Crystal & Symmetry & Functional & Remark & Result \\
\hline
amorphous Sb42Ge58 & - & an ML model of a learned potential & - & density 5.37 g/cm³ \\
amorphous 90.7HfO$_{2}$·9.3Sc$_{2}$O$_{3}$ & - & ML-r2SCAN & a learned potential made the glass & static dielectric constant 19.4 \\
ZrCu7IrS5 & P4/nmm & ML-r2SCAN, from the Fermi surface & - & mean plasma frequency 1.99 eV \\
amorphous 39.6ZnO-30.5WO$_{3}$-28.4GeO$_{2}$-1.5Ga$_{2}$O$_{3}$ (mol%) & - & ML-r2SCAN+rVV10 & a learned potential made the glass & formation energy -1.92 eV/atom \\
cubic TaC(100)/β-TeO$_{3}$(11$\bar{2}$0) interface, lattice match 2 & - & ML-r2SCAN+rVV10 with HSE06 band edges & this method failed a lab check & electron barrier -0.18 eV \\
Cu$_{2}$BaSi$_{2}$ & I4/mmm & ML-r2SCAN & - & phonon-limited resistivity at 300 K 17.5 μΩ cm \\
amorphous Al70Sr23Si7 oxide & - & ML-r2SCAN & a learned potential made the glass & formation energy -3.18 eV/atom \\
La4Sc3CO10 & Imma & ML-r2SCAN+rVV10 & - & shear modulus 66 GPa \\